{"compound": "Ga2AlAs3 (116)", "space_group": "I-4m2", "method": "ML-r2SCAN meta-GGA", "E_vac − E_VBM [eV]": 5.36}
{"compound": "potassium chlorate (20-1)", "space_group": "P21/m", "method": "ML-r²SCAN+rVV10", "E_vac − E_VBM [eV]": 6.71}
{"compound": "molybdenum dichloride dioxide (10-1)", "space_group": "C2/m", "method": "ML-r2SCAN meta-GGA", "E_vac − E_VBM [eV]": 8.19}
{"compound": "CaY2Te4 (001)", "space_group": "Pnma", "method": "ML-r2SCAN meta-GGA", "E_vac − E_VBM [eV]": 5.61}
{"compound": "MgMoSe4", "space_group": "P-1", "system": "(010) surface", "method": "ML-r2SCAN meta-GGA", "E_vac − E_VBM [eV]": 5.70}
{"compound": "Ca6SbP2N (111)", "space_group": "Pm-3m", "method": "ML-r2SCAN meta-GGA", "E_vac − E_VBM [eV]": 3.15}
{"compound": "NaCdCl3", "space_group": "Pnma", "system": "(100) surface", "method": "ML-r²SCAN+rVV10", "E_vac − E_VBM [eV]": 7.57}
{"compound": "TlY(ScO3)2 (10-14)", "space_group": "R-3", "method": "ML-r2SCAN meta-GGA", "E_vac − E_VBM [eV]": 6.11}